Estimated by a model fitted to DFT

{"compound": "2H-WS2", "space_group": "P63/mmc", "system": "P on W's site next to Sn on W's site", "method": "estimated HSE06", "E_bind (energy cost of separating the pair) for neutral defects [eV]": 0.18}
{"compound": "θ-Al2O3", "space_group": "C2/m", "system": "Mg on Al's site next to interstitial Cl", "method": "estimated HSE06", "E_bind (energy cost of separating the pair) for (Mg_{Al}–Cl_{i})′′ from Mg_{Al}′ + Cl_{i}′ [eV]": 0.06}
{"compound": "zinc-blende GaAs", "system": "nickel–lithium complex (Ni_{i}–Li_{Ga})", "method": "ML-predicted HSE06", "E_bind (energy cost of separating the pair) for (Li_{Ga}–Ni_{i})^× from Li_{Ga}′ + Ni_{i}^• [eV]": 1.54}
{"compound": "alpha-quartz SiO2", "system": "tin–potassium complex (Sn_{Si}–K_{Si})", "method": "ML-HSE06", "E_bind (energy cost of separating the pair) for (K_{Si}–Sn_{Si})′′′ from K_{Si}′′′ + Sn_{Si}^× [eV]": 0.12}
{"compound": "o-HfO2", "space_group": "Pca21", "system": "zirconium–iodine complex (Zr_{Hf}–I_{O})", "method": "ML-estimated HSE06", "E_bind (energy cost of separating the pair) for (I_{O}–Zr_{Hf})^••••• from I_{O}^••••• + Zr_{Hf}^× [eV]": 0.11}
{"compound": "wurtzite GaN", "space_group": "P63mc", "system": "indium–hafnium complex (In_{Ga}–Hf_{Ga})", "method": "ML-estimated HSE06", "E_bind (energy cost of separating the pair) for (Hf_{Ga}–In_{Ga})^• from Hf_{Ga}^• + In_{Ga}^× [eV]": 0.02}
{"compound": "wurtzite AlN", "space_group": "P63mc", "system": "As on N's site next to interstitial Co", "method": "ML-predicted HSE06", "E_bind (energy cost of separating the pair) for (As_{N}–Co_{i})^••• from As_{N}^• + Co_{i}^•• [eV]": -0.01}
{"compound": "InGaZnO4", "space_group": "P2/m", "system": "calcium–silver complex (Ca_{In}–Ag_{Zn}), chemically ordered alloy", "method": "ML-HSE06", "E_bind (energy cost of separating the pair) for (Ag_{Zn}–Ca_{In})′ from Ag_{Zn}^× + Ca_{In}′ [eV]": 0.1}